At the ML-DFT-r2SCAN level, rhombohedral Ba2Gd(ScO3)2Cl (11-20) (R3m) (from the bulk band edges) shows an ionization energy of 4.89 eV.